{"formula": "Au4Ga3La2Sn3", "sg": "P-31m", "xc": "ML-r2SCAN", "Debye characteristic temperature [K]": 179}
{"formula": "33.9Al2O3–22Na2O–30.5ZrO2–13.6P2O5 glass (mol%)", "xc": "ML-r²SCAN with HSE06's shift", "remark": "a learned potential made the glass; this method failed a lab check", "refractive index at 633 nm": 1.665}
{"formula": "AlCo6Hf5Sr", "sg": "Immm", "xc": "ML-r2SCAN", "energy by which FM order is favored over the best competing order [meV per magnetic atom]": -5}
{"formula": "BrNa3S", "sg": "Pm-3m", "xc": "ML-r²SCAN shifted to the HSE06 gap", "refractive index at 589 nm": 1.86}